According to ML-HSE06 + SOC, Si0.09375Ge0.90625/MgS0.875Se0.125 on Si(001) (remark: this method failed a lab check) has a CBM of MgS0.875Se0.125 relative to Si0.09375Ge0.90625 of 0.30 eV. According to ML-HSE06 + SOC, In0.4375Al0.5625As0.75Sb0.25/AlAs0.5625Sb0.4375 on InP(001) (remark: this method failed a lab check) has a CBM of AlAs0.5625Sb0.4375 relative to In0.4375Al0.5625As0.75Sb0.25 of 0.20 eV. According to ML-HSE06 + SOC, AlN/In0.3125Al0.6875N on In0.125Al0.875N(10−10) (remark: this method failed a lab check) has a CBM of In0.3125Al0.6875N relative to AlN of -1.44 eV. At the ML-HSE06 + SOC level, the Hg0.625Mg0.375Te/Hg0.3125Cd0.6875S0.0625Te0.9375 heterojunction (substrate: CdTe(001)) (remark: this method failed a lab check) shows a CBM of Hg0.3125Cd0.6875S0.0625Te0.9375 relative to Hg0.625Mg0.375Te of -0.06 eV. At the ML-HSE06 + SOC level, In0.3125Ga0.6875As/In0.25Ga0.75As on InP(001) (remark: this method failed a lab check) shows a CBM of In0.25Ga0.75As relative to In0.3125Ga0.6875As of 0.03 eV. At the ML-HSE06 + SOC level, the In0.375Al0.625As/In0.9375Ga0.0625As0.25P0.75 heterojunction (substrate: InP(001)) (remark: this method failed a lab check) shows a CBM of In0.9375Ga0.0625As0.25P0.75 relative to In0.375Al0.625As of -0.52 eV. According to ML-HSE06 + SOC, the GaAs0.125P0.875/AlAs0.75Sb0.25 heterojunction (substrate: In0.5625Al0.4375P(001)) (remark: this method failed a lab check) has a CBM of AlAs0.75Sb0.25 relative to GaAs0.125P0.875 of 0.07 eV. According to ML-HSE06 + SOC, the In0.5625Ga0.4375As0.5P0.5/GaAs0.5625Sb0.4375 heterojunction (substrate: GaAs(001)) (remark: this method failed a lab check) has a CBM of GaAs0.5625Sb0.4375 relative to In0.5625Ga0.4375As0.5P0.5 of 0.30 eV. According to ML-HSE06 + SOC, the Si0.53125Ge0.46875/AlAs0.8125Sb0.1875 heterojunction (substrate: Si0.1875Ge0.8125(001)) (remark: this method failed a lab check) has a CBM of AlAs0.8125Sb0.1875 relative to Si0.53125Ge0.46875 of 0.17 eV. At the ML-HSE06 + SOC level, the indium phosphide/germanium heterojunction (substrate: InP(110)) (remark: this method failed a lab check) shows a CBM of Ge relative to InP of -0.37 eV. According to ML-HSE06 + SOC, In0.25Ga0.75As/In0.3125Al0.6875As0.0625P0.9375 on GaAs0.5Sb0.5(001) (remark: this method failed a lab check) has a CBM of In0.3125Al0.6875As0.0625P0.9375 relative to In0.25Ga0.75As of 0.46 eV. According to ML-HSE06 + SOC, the GaAs0.1875Sb0.8125/Al0.0625Ga0.9375Sb heterojunction (substrate: GaSb(110)) (remark: this method failed a lab check) has a CBM of Al0.0625Ga0.9375Sb relative to GaAs0.1875Sb0.8125 of 0.35 eV. At the ML-HSE06 + SOC level, the In0.1875Ga0.8125As/Si0.6875Ge0.28125Sn0.03125 heterojunction (substrate: Si0.53125Ge0.46875(001)) (remark: this method failed a lab check) shows a CBM of Si0.6875Ge0.28125Sn0.03125 relative to In0.1875Ga0.8125As of -0.10 eV. According to ML-HSE06 + SOC, the Zn0.5Cd0.5S0.1875Se0.5625Te0.25/In0.5Al0.5As0.5Sb0.5 heterojunction (substrate: In0.625Al0.375As(001)) (remark: this method failed a lab check) has a CBM of In0.5Al0.5As0.5Sb0.5 relative to Zn0.5Cd0.5S0.1875Se0.5625Te0.25 of 0.48 eV. According to ML-HSE06 + SOC, the In0.625Ga0.375As/Al0.5Ga0.5As heterojunction (substrate: GaAs(110)) (remark: this method failed a lab check) has a CBM of Al0.5Ga0.5As relative to In0.625Ga0.375As of 0.78 eV. At the ML-HSE06 + SOC level, the gallium arsenide/Zn0.4375Mg0.5625S0.5625Te0.4375 heterojunction (substrate: GaAs0.6P0.4(110)) (remark: this method failed a lab check) shows a CBM of Zn0.4375Mg0.5625S0.5625Te0.4375 relative to GaAs of 0.12 eV. According to ML-HSE06 + SOC, the aluminum phosphide/Hg0.375Zn0.625S heterojunction (substrate: Ge(001)) (remark: this method failed a lab check) has a CBM of Hg0.375Zn0.625S relative to AlP of -0.37 eV. At the ML-HSE06 + SOC level, the Zn0.5625Cd0.4375Se/Zn0.4375Mg0.5625Se heterojunction (substrate: InP(110)) (remark: this method failed a lab check) shows a CBM of Zn0.4375Mg0.5625Se relative to Zn0.5625Cd0.4375Se of 0.59 eV. According to ML-HSE06 + SOC, the In0.375Al0.625As0.25Sb0.75/indium arsenide heterojunction (substrate: Al0.0625Ga0.9375Sb(001)) (remark: this method failed a lab check) has a CBM of InAs relative to In0.375Al0.625As0.25Sb0.75 of -1.22 eV. According to ML-HSE06 + SOC, the In0.5625Ga0.4375As/In0.125Ga0.875As0.8125P0.1875 heterojunction (substrate: InP(001)) (remark: this method failed a lab check) has a CBM of In0.125Ga0.875As0.8125P0.1875 relative to In0.5625Ga0.4375As of 0.24 eV. According to ML-HSE06 + SOC, the Al0.5625Ga0.4375As0.4375Sb0.5625/In0.1875Al0.8125As0.875Sb0.125 heterojunction (substrate: InP(110)) (remark: this method failed a lab check) has a CBM of In0.1875Al0.8125As0.875Sb0.125 relative to Al0.5625Ga0.4375As0.4375Sb0.5625 of -0.14 eV. According to ML-HSE06 + SOC, the GaAs0.875P0.125/In0.125Al0.875As0.5Sb0.5 heterojunction (substrate: InP(001)) (remark: this method failed a lab check) has a CBM of In0.125Al0.875As0.5Sb0.5 relative to GaAs0.875P0.125 of 0.66 eV. According to ML-HSE06 + SOC, the AlAs0.25Sb0.75/indium phosphide heterojunction (substrate: InP(001)) (remark: this method failed a lab check) has a CBM of InP relative to AlAs0.25Sb0.75 of -0.60 eV. At the ML-HSE06 + SOC level, the Al0.1875Ga0.8125As/In0.5Al0.5As0.625P0.375 heterojunction (substrate: GaAs(001)) (remark: this method failed a lab check) shows a CBM of In0.5Al0.5As0.625P0.375 relative to Al0.1875Ga0.8125As of 0.10 eV.